ML estimates for real and hypothetical materials (not first-principles results):

Task: estimate the ML-r2SCAN meta-GGA result for Lu2V3Si4Pt4W5 (space group C2/m).
Answer: formation energy -0.6 eV/atom